Estimates for ideal, clean interfaces

a cubic TaN (100)/ZrC (100) junction was studied in ML-estimated r2SCAN+rVV10, where its work of separation equals 2 J/m². Within ML-estimated r2SCAN+rVV10, P21/m TaSe3(001) on R-3 Ba2BiSbO6(10-14) (remark: this method failed a lab check: work of separation) is found to have a work of separation of 0.5 J/m². P63/mmc Co(10-10) on P63/mmc GaS(0001) was studied in ML-estimated r2SCAN+rVV10 (remark: this method failed a lab check: work of separation), where its work of separation equals 0.7 J/m². a V2AlC (0001)/AgScSe2 (10-10) junction was studied in ML-estimated r2SCAN+rVV10 (remark: this method failed a lab check: work of separation), where its work of separation equals 2.8 J/m². a ScPd3 (100)/VRh3 (111) junction was studied in ML-estimated r2SCAN+rVV10, where its work of separation equals 4.1 J/m². Within ML-estimated r2SCAN+rVV10, a CuS2 (100)/Pd (110) junction is found to have a work of separation of 2.2 J/m². P4/mbm V3B2(100) on Fm-3m NaBr(110) was studied in ML-estimated r2SCAN+rVV10 (remark: this method failed a lab check: work of separation), where its work of separation equals 1.2 J/m². Within ML-estimated r2SCAN+rVV10, an α-W (110)/cubic La (100) junction is found to have a work of separation of 3 J/m².